Surrogate-model predictions

P213 PdGa(100) on Fm-3m Ni(100) by ML-predicted r2SCAN+rVV10 => work of separation 4.06 J/m²
NbRuSb(100) grown on Cu2O(110) by ML-predicted r2SCAN+rVV10 => work of separation 2.3 J/m²
Ni3B(010) grown on FeRh(110) by ML-predicted r2SCAN+rVV10 => work of separation 4.68 J/m²
P6/mmm ThIr5(10-10) on I4/m Nb5Se4(100) by ML-predicted r2SCAN+rVV10 => work of separation 1.86 J/m²
LaPt2(110) grown on trigonal Si3N4(10-10) by ML-predicted r2SCAN+rVV10 (remark: this method failed a lab check: work of separation) => work of separation 3.34 J/m²
HfB2(10-11) grown on MgO2H2(0001) by ML-predicted r2SCAN+rVV10 (remark: this method failed a lab check: work of separation) => work of separation 0.67 J/m²
Hf(0001) grown on CdTe(100) by ML-predicted r2SCAN+rVV10 (remark: this method failed a lab check: work of separation) => work of separation 1.97 J/m²
NbC(100) grown on NbAs2(10-1) by ML-predicted r2SCAN+rVV10 => work of separation 1.1 J/m²
Ta5Si3(110) grown on TlBr(110) by ML-predicted r2SCAN+rVV10 (remark: this method failed a lab check: work of separation) => work of separation 1.45 J/m²
Zr3AlN(010) grown on Pt(110) by ML-predicted r2SCAN+rVV10 => work of separation 6.14 J/m²
Cr5B3(112) grown on HgIn(10-14) by ML-predicted r2SCAN+rVV10 => work of separation 2.66 J/m²
Pbcn W2C(101) on Pmmm KAuO2(001) by ML-predicted r2SCAN+rVV10 (remark: this method failed a lab check: work of separation) => work of separation 0.45 J/m²